At the ML-r²SCAN+rVV10 with HSE06 band edges level, Co2FeAl (100) on Li3Sb (100) (remark: this method failed a lab check) shows a barrier height Φ_Bn of 0.45 eV.
According to ML-DFT-r2SCAN, Zr3B2C2 (R-3m) has an estimated energy band gap of 0.00 eV.
According to ML-DFT-HSE06, the Ag3Rb2CsSe2O (11-1) surface (P2_1/c) (from the bulk band edges) has an ionisation energy of 4.22 eV.
At the ML-DFT-r2SCAN level, the NpGdO5 (20-1) surface (C2/c) shows a surface energy per unit area of 0.58 J m-2.
At the ML-r²SCAN+rVV10 level, the ordered Cs0.5K0.5MgAs (11-24) surface (P-3m1) shows a surface energy per unit area of 0.51 J m-2.
According to ML-r²SCAN+U+rVV10, vanadium pentoxide (P2_1/m) has a m_e* of 1.38 mₑ.
At the ML-DFT-HSE06 level, interstitial As (As_i) in BaAs2O6 (P-31m) (remark: further charges may be stable) shows a charge-state transition level (+/0) referenced to the VBM of 4.64 eV.
According to ML-DFT-r2SCAN, MgHfY (P6/mmm) has a shear modulus μ of 36.0 GPa.
According to ML-HSE06 on a learned potential's paths, Ca diffusion via vacancies in calcium molybdate (I4_1/a) (ion charge: 2, path: the easiest) has a diffusion barrier of 1.90 eV.
According to ML-DFT-r2SCAN, the AgNi2Ba8 (010) surface (C2/m) has a surface energy per unit area of 0.31 J m-2.
According to ML-r²SCAN+rVV10, amorphous Ge86Mo14 oxynitride with 25% N (remark: a learned potential made the glass) has a density of 4.34 g/cm³.
According to ML-r²SCAN+rVV10 with HSE06 band edges, Zr3AlN (001) on rhombohedral CuAlO2 (01-12) (remark: this method failed a lab check) has a barrier height Φ_Bn of 1.17 eV.
According to ML-r²SCAN+rVV10, monolayer MoSSe (Se side down) on TiC(100) has an unrelaxed work of separation W_sep of 0.45 J m-2.
According to an ML model of a dielectric-dependent hybrid with spin–orbit coupling, a Pb0.5Sr0.5SnO3/Sr0.5Ba0.5TiO3 heterostructure (substrate: BaSn0.25Ti0.75O3(001)) (remark: this method failed a lab check) has a valence-band offset (Sr0.5Pb0.5SnO3 minus Ba0.5Sr0.5TiO3) of 0.13 eV.
At the ML-DFT-r2SCAN level, ScIr2 on top of Ge (001) shows a specific interfacial energy of 0.31 J m-2.
According to ML-r²SCAN+rVV10, Bi2Hg3Se2S4 (R-3m) has a hole effective mass m_p* of 0.79 mₑ.